Surrogate-model predictions

Task: estimate the surrogate r2SCAN+rVV10 result for the MoSi$_2$(110)/ZrTe(10$\bar{1}$0) interface.
Answer: work of separation (WoS) 1.11 J/m2

Task: estimate the surrogate r2SCAN+rVV10 result for the hexagonal Si$_3$N$_4$(0001)/SnS$_2$(0001) interface.
Answer: work of separation (WoS) 0.43 J/m2

Task: estimate the surrogate r2SCAN+rVV10 result for the CaCN$_2$(11$\bar{2}$0)/AgScO$_2$(0001) interface.
Answer: work of separation (WoS) 1 J/m2

Q: What does surrogate r2SCAN+rVV10 give for the Ca$_3$BN$_3$(110)/KBrO$_3$(11$\bar{2}$0) interface?
A: The work of separation (WoS) is 0.84 J/m2.

Task: estimate the surrogate r2SCAN+rVV10 result for the CdTe(100)/Na$_3$OCl(110) interface.
Answer: work of separation (WoS) 0.77 J/m2

Task: estimate the surrogate r2SCAN+rVV10 result for the Hf$_2$Te(100)/ZrTe(11$\bar{2}$0) interface.
Answer: work of separation (WoS) 1.43 J/m2

Q: What does surrogate r2SCAN+rVV10 give for the MnIr(112)/BaMg$_2$As$_2$(0001) interface (remark: this method failed a lab check: work of separation)?
A: The work of separation (WoS) is 2.27 J/m2.

Task: estimate the surrogate r2SCAN+rVV10 result for the InBO$_3$(10$\bar{1}$4)/MgTiO$_3$(10$\bar{1}$4) interface.
Answer: work of separation (WoS) 1.76 J/m2

Q: What does surrogate r2SCAN+rVV10 give for the LaPO$_4$(001) (monazite structure)/Fe(110) interface (remark: this method failed a lab check: a work of adhesion's change between two substrates)?
A: The interfacial cleavage energy is 1.05 J/m2.

Q: What does surrogate r2SCAN+rVV10 give for the Ni$_3$Sn$_4$(20$\bar{1}$)/Co$_2$MnSi(111) interface?
A: The work of separation (WoS) is 3.51 J/m2.

Q: What does surrogate r2SCAN+rVV10 give for the PtGe$_2$(110)/RuO$_2$(110) interface?
A: The work of separation (WoS) is 1.71 J/m2.

Q: What does surrogate r2SCAN+rVV10 give for the TiSi$_2$(010) (C54 structure)/Y(0001) interface (remark: this method has passed no lab check, and failed one on pairs that react)?
A: The interfacial cleavage energy is 3.02 J/m2.

Task: estimate the surrogate r2SCAN+rVV10 result for the ThP(100)/MnAl(001) interface.
Answer: work of separation (WoS) 2.45 J/m2

Q: What does surrogate r2SCAN+rVV10 give for P-31c Ti6O(0001) on Pm-3m MgAu(110)?
A: The work of separation (WoS) is 3.08 J/m2.

Q: What does surrogate r2SCAN+rVV10 give for Cmcm TiSi2(021) on P4/mmm TiAlN2(001) [rock salt (100)]?
A: The work of separation (WoS) is 2.13 J/m2.

Q: What does surrogate r2SCAN+rVV10 give for the Ni(110)/ThNi$_2$(10$\bar{1}$0) interface?
A: The work of separation (WoS) is 4.25 J/m2.

Q: What does surrogate r2SCAN+rVV10 give for the Pd$_3$S(001)/AuZn(111) interface?
A: The work of separation (WoS) is 2.74 J/m2.

Task: estimate the surrogate r2SCAN+rVV10 result for the TmIn$_3$(110)/Hf$_2$Te(100) interface.
Answer: work of separation (WoS) 1.49 J/m2

Task: estimate the surrogate r2SCAN+rVV10 result for the TaTe$_2$(20$\bar{1}$)/ZrTe(10$\bar{1}$1) interface.
Answer: work of separation (WoS) 1.26 J/m2

Q: What does surrogate r2SCAN+rVV10 give for the AcH$_2$(111)/YH$_2$(111) interface?
A: The work of separation (WoS) is 0.8 J/m2.

Q: What does surrogate r2SCAN+rVV10 give for the KDyS$_2$(0001)/AuBr(001) interface?
A: The work of separation (WoS) is 0.3 J/m2.

Task: estimate the surrogate r2SCAN+rVV10 result for the TiN(100)/ZnCl$_2$(010) interface (remark: this method failed a lab check: work of separation).
Answer: work of separation (WoS) 0.69 J/m2

Q: What does surrogate r2SCAN+rVV10 give for the Au(100)/Hf$_3$Al$_3$C$_5$(0001) interface?
A: The work of separation (WoS) is 3.36 J/m2.

Q: What does surrogate r2SCAN+rVV10 give for the Y$_2$BiO$_2$(001)/Sr$_2$Ru$_3$O$_{10}$(10$\bar{1}$) interface?
A: The work of separation (WoS) is 3.81 J/m2.

Q: What does surrogate r2SCAN+rVV10 give for the Gd$_3$GaO$_6$(110)/BaO$_2$(110) interface?
A: The work of separation (WoS) is 0.98 J/m2.

Task: estimate the surrogate r2SCAN+rVV10 result for the TiAl-terminated Ti$_3$AlN(001) (antiperovskite structure)/RuAl(110) interface (remark: this method has passed no lab check, and failed one on pairs that react).
Answer: interfacial cleavage energy 4.02 J/m2

Task: estimate the surrogate r2SCAN+rVV10 result for R-3m LiPb(11-20) on P63/mmc Ti(10-10).
Answer: work of separation (WoS) 2.16 J/m2

Task: estimate the surrogate r2SCAN+rVV10 result for Pnnm FeSe2(101) on F-43m TiNiSn(110).
Answer: work of separation (WoS) 2.36 J/m2

Task: estimate the surrogate r2SCAN+rVV10 result for the NbAs(101)/YPd$_3$(110) interface.
Answer: work of separation (WoS) 2.84 J/m2

Q: What does surrogate r2SCAN+rVV10 give for the Cu$_3$Sn(001)/AlInN$_2$(010) [wurtzite (10-10)] interface (remark: this method failed a lab check: work of separation)?
A: The work of separation (WoS) is 1.87 J/m2.

Q: What does surrogate r2SCAN+rVV10 give for Pb(001) on MgGa2O4(001) (spinel structure) (remark: this method failed a lab check: a work of adhesion's change between two substrates)?
A: The interfacial cleavage energy is 0.44 J/m2.

Q: What does surrogate r2SCAN+rVV10 give for the CaTi$_2$O$_4$(021)/HfH$_2$(112) interface?
A: The work of separation (WoS) is 2.71 J/m2.